These calculated values have been blurred a little, so none is exact

Formula & Symmetry & System & Theory & Remark & Result \\
\hline
α-quartz silicon(IV) oxide & P3$_{2}$21, trigonal & ($\mathrm{As_{Si}}$ + $\mathrm{C_{O}}$) complex & approximate HSE06 & As_Si–C_O(+1) can rearrange into a lower defect; As_Si–C_O can rearrange into a lower defect & association energy for ($\mathrm{As_{Si}}$–$\mathrm{C_{O}}$)$^{1+}$ from $\mathrm{As_{Si}}^{1+}$ + $\mathrm{C_{O}}^{0}$ (> 0 is attractive) 1.77 eV \\
monoclinic ZrO2 & P21/c & Nb on Zr's site next to Sc on Zr's site & approximate HSE06 & - & association energy for Fermi energy at the conduction band edge (> 0 is attractive) -0.27 eV \\
4H-carborundum & - & ($\mathrm{F_{C}}$ + $\mathrm{Ti_{Si}}$) complex & approximate HSE06 & - & association energy for Fermi energy at the valence band edge (> 0 is attractive) 0.8 eV \\
cadmium(II) telluride (CdTe) & - & ($\mathrm{Na_{Cd}}$ + $\mathrm{V_{Cd}}$) complex & approximate HSE06 & - & association energy for ($\mathrm{Na_{Cd}}$–$\mathrm{V_{Cd}}$)$^{3-}$ from $\mathrm{Na_{Cd}}^{1-}$ + $\mathrm{V_{Cd}}^{2-}$ (> 0 is attractive) -0.62 eV \\
germanium (Ge) & - & ($\mathrm{Bi_{Ge}}$ + $\mathrm{Bi_{Ge}}$) complex & approximate HSE06 & - & association energy for ($\mathrm{Bi_{Ge}}$–$\mathrm{Bi_{Ge}}$)$^{0}$ from $\mathrm{Bi_{Ge}}^{1+}$ + $\mathrm{Bi_{Ge}}^{1+}$ + 2 e⁻ (> 0 is attractive) 0.22 eV \\
magnesium monoxide (MgO) & - & ($\mathrm{Al_{Mg}}$ + $\mathrm{Ga_{Mg}}$) complex & approximate HSE06 & - & association energy for neutral defects (> 0 is attractive) 1.66 eV \\
zircon-type hafnium(IV) silicate & - & ($\mathrm{F_{O}}$ + $\mathrm{Y_{Hf}}$) complex & approximate HSE06 & - & association energy for Fermi energy at mid-gap (> 0 is attractive) 0.45 eV \\
zinc-blende Si$_{0.5}$Ge$_{0.5}$ & F$\bar{4}$3m, cubic & ($\mathrm{B_{Ge}}$ + $\mathrm{P_{Si}}$) complex, chemically ordered alloy & approximate HSE06 & P_Si(+1) can rearrange into a lower defect & association energy for Fermi energy at the valence band edge (> 0 is attractive) 0.46 eV \\
ordered Hf$_{0.5}$Zr$_{0.5}$O$_{2}$ & Pc, monoclinic & ($\mathrm{W_{Hf}}$ + $\mathrm{O_{i}}$) complex, chemically ordered alloy & approximate HSE06 & W_Hf–O_i(-5) may not be converged; some electrons of W_Hf–O_i(-5) may be the host's own; some electrons of W_Hf(-3) may be the host's own & association energy for ($\mathrm{W_{Hf}}$–$\mathrm{O_{i}}$)$^{5-}$ from $\mathrm{W_{Hf}}^{3-}$ + $\mathrm{O_{i}}^{2-}$ (> 0 is attractive) 0.03 eV \\
wurtzite GaN & P63mc & Ca on Ga's site next to interstitial F & approximate HSE06 & Ca_Ga–F_i(0) can rearrange into a lower defect; Ca_Ga–F_i can rearrange into a lower defect; F_i can rearrange into a lower defect & association energy for ($\mathrm{Ca_{Ga}}$–$\mathrm{F_{i}}$)$^{0}$ from $\mathrm{Ca_{Ga}}^{1-}$ + $\mathrm{F_{i}}^{1+}$ (> 0 is attractive) 1.04 eV \\
α-aluminum(III) oxide & R$\bar{3}$c, rhombohedral & ($\mathrm{Ca_{Al}}$ + $\mathrm{Cu_{i}}$) complex & approximate HSE06 & Ca_Al–Cu_i(+3) may not be converged & association energy for ($\mathrm{Ca_{Al}}$–$\mathrm{Cu_{i}}$)$^{3+}$ from $\mathrm{Ca_{Al}}^{0}$ + $\mathrm{Cu_{i}}^{3+}$ (> 0 is attractive) 0.87 eV \\
alpha-quartz GeO2 & P3121 & Y on Ge's site next to a vacancy of O & approximate HSE06 & Y_Ge can rearrange into a lower defect & association energy for ($\mathrm{Y_{Ge}}$–$\mathrm{V_{O}}$)$^{1+}$ from $\mathrm{Y_{Ge}}^{1-}$ + $\mathrm{V_{O}}^{2+}$ (> 0 is attractive) 2.89 eV \\